Rough figures, taken from calculations and perturbed at random.

Next is a nearest-neighbor C_Ga–N_i pair in wurtzite GaN (P63mc, no. 186), where approximate HSE puts the binding energy of the complex for neutral pair from neutral constituents (energy released on pairing) at 4.5 eV.
With approximate HSE, the binding energy of the complex for neutral pair from neutral constituents (energy released on pairing) for a nearest-neighbor Ta_W–Vac_W pair in 2H-WS2 is 0.0 eV.
The predicted binding energy of the complex for neutral pair from neutral constituents (energy released on pairing) for a nearest-neighbor In_Hf–Si_Hf pair in monoclinic HfO2, using approximate HSE, is about 0.38 eV.
The value we adopt for the approximate HSE binding energy of the complex for neutral pair from neutral constituents (energy released on pairing) of P on Ge's site next to P on Ge's site in zinc-blende SiGe (F-43m, an ordered alloy) (remark: P_Ge–P_Ge(0) can rearrange into a lower defect; P_Ge–P_Ge can rearrange into a lower defect) is about -0.1 eV.
When interstitial H next to interstitial O in hexagonal La2O3 (P-3m1) is treated with approximate HSE, the binding energy of the complex for neutral pair from neutral constituents (energy released on pairing) is 2.60 eV.
For a system consisting of a nearest-neighbor C_N–Vac_N pair in hexagonal BN (remark: C_N–v_N(0) has rearranged away from the named sites), the approximate HSE binding energy of the complex for neutral pair from neutral constituents (energy released on pairing) is about 3.47 eV.
The binding energy of the complex for neutral pair from neutral constituents (energy released on pairing) obtained with approximate HSE for a vacancy of Hf next to a vacancy of O in monoclinic HfO2 (P21/c) (remark: the host may rearrange around v_Hf–v_O(0); the host may rearrange around v_Hf(0)) is 6.11 eV.
At the approximate HSE level, the binding energy of the complex for neutral pair from neutral constituents (energy released on pairing) for a nearest-neighbor Al_Ga–Zn_Ga pair in wurtzite GaN is about -0.03 eV.
In this work, the binding energy of the complex for neutral pair from neutral constituents (energy released on pairing) for a nearest-neighbor Vac_Hf–H_i pair in m-HfO2 (remark: the host may rearrange around v_Hf–H_i(0); the host may rearrange around v_Hf(0)) at the approximate HSE level is 4.99 eV.
In the case of a nearest-neighbor F_O–Ge_Zr pair in monoclinic ZrO2 (P21/c, no. 14), the binding energy of the complex for neutral pair from neutral constituents (energy released on pairing) from approximate HSE is 1.70 eV.
The value we adopt for the approximate HSE binding energy of the complex for neutral pair from neutral constituents (energy released on pairing) of a nearest-neighbor Vac_O–Vac_Zr pair in monoclinic HfZrO4 (Pc, no. 7, an ordered alloy) (remark: the host may rearrange around v_O–v_Zr(0); v_Zr(0) can rearrange into a lower defect; the host may rearrange around v_Zr(0); v_Zr can rearrange into a lower defect) is 6.10 eV.
Within approximate HSE, the binding energy of the complex for neutral pair from neutral constituents (energy released on pairing) for a nearest-neighbor Al_Hf–Y_Hf pair in ferroelectric orthorhombic HfO2 comes to about 1.52 eV.
Estimated binding energy of the complex for neutral pair from neutral constituents (energy released on pairing) for a nearest-neighbor Vac_Zn–Vac_Zn pair in zinc-blende ZnSe (F-43m, no. 216) (remark: v_Zn–v_Zn(0) can rearrange into a lower defect; the host may rearrange around v_Zn–v_Zn(0); v_Zn–v_Zn can rearrange into a lower defect) (approximate HSE): 1.19 eV.
Note on a nearest-neighbor Ga_Si–Ti_Si pair in 4H-SiC: binding energy of the complex for neutral pair from neutral constituents (energy released on pairing) with approximate HSE is about 0.44 eV.
